Estimates from a network trained on simulations for real and hypothetical materials.

ML-r2SCAN+U run on CrHfO₆Sb (P4₂nm) finished: highest phonon frequency = 793 cm-1
ML-r2SCAN+rVV10 run on Al₂Cu₂In₄STe₁₀ (Ama2) finished: highest phonon frequency = 393 cm-1
ML-r²SCAN run on Co₂S₄Sn (P-42₁m) finished: highest phonon frequency = 378 cm-1
ML-r²SCAN run on Ca2TiO4 (P21/c) finished: highest phonon frequency = 866 cm-1
ML-r2SCAN+U run on Y4ThTiZn2O12 (R3) finished: highest phonon frequency = 712 cm-1
ML-r²SCAN run on LiS₂Sc (R-3m) finished: highest phonon frequency = 415 cm-1
ML-r²SCAN run on Cd₃Dy₃RuSb₄Si₂ (I-43d) finished: highest phonon frequency = 327 cm-1
ML-r²SCAN run on BaSn2Bi2 (R-3m) finished: highest phonon frequency = 136 cm-1
ML-r2SCAN+rVV10 run on Si₂Te₃ (disilicon tritelluride) (P-31m) finished: highest phonon frequency = 420 cm-1
ML-r²SCAN run on SrMg3ZrN4 (Cm) finished: highest phonon frequency = 750 cm-1
ML-r2SCAN+rVV10 run on SnPt2Se3O9 (Pm-3m) finished: highest phonon frequency = 832 cm-1
ML-r2SCAN+U run on CsFeO₂ (C2/c) finished: highest phonon frequency = 747 cm-1
ML-r2SCAN+rVV10 run on Al₁₄As₂₉Ca₁₄CdKSr₇ (C2/m) finished: highest phonon frequency = 403 cm-1
ML-r²SCAN run on Ba₂MnO₂S₂ (I4/mmm) finished: highest phonon frequency = 486 cm-1
ML-r²SCAN run on HfMg₂N₄Ti (P2/m) finished: highest phonon frequency = 722 cm-1
ML-r²SCAN run on Ca8PtSi2O14 (C2) finished: highest phonon frequency = 976 cm-1
ML-r²SCAN run on Ag₄Te₄Ti (I-42m) finished: highest phonon frequency = 263 cm-1
ML-r²SCAN run on GePtZr (P-62c) finished: highest phonon frequency = 257 cm-1
ML-r²SCAN run on HfSnTa (F-43m) finished: highest phonon frequency = 202 cm-1
ML-r²SCAN run on O₇Y₄Zn (Cmcm) finished: highest phonon frequency = 679 cm-1
ML-r²SCAN run on CdLi₂S₂Se₂Si (C2) finished: highest phonon frequency = 543 cm-1
ML-r²SCAN run on BiCoEr₂Li₄O₁₂ (Cmmm) finished: highest phonon frequency = 754 cm-1
ML-r2SCAN+U run on Ni₉O₁₄ (C2) finished: highest phonon frequency = 676 cm-1
ML-r2SCAN+U run on Cs₄MnMo₄O₁₅ (P-3) finished: highest phonon frequency = 955 cm-1
ML-r²SCAN run on Mg₂O₈RaV₂ (I4₁/acd) finished: highest phonon frequency = 937 cm-1
ML-r²SCAN run on AgAs₂NaO₄ (Fdd2) finished: highest phonon frequency = 791 cm-1
ML-r²SCAN run on Zr6Si2O15 (Cm) finished: highest phonon frequency = 991 cm-1
ML-r2SCAN+U run on Y2W2O7 (I41/a) finished: highest phonon frequency = 759 cm-1
ML-r2SCAN+U+rVV10 run on BaNiAs2O7 (P-1) finished: highest phonon frequency = 941 cm-1
ML-r²SCAN run on KYbP2O7 (P21) finished: highest phonon frequency = 1261 cm-1
ML-r²SCAN run on DyO₃Pr (Pbca) finished: highest phonon frequency = 627 cm-1
ML-r²SCAN run on AgBi₂NbO₆ (P2₁) finished: highest phonon frequency = 804 cm-1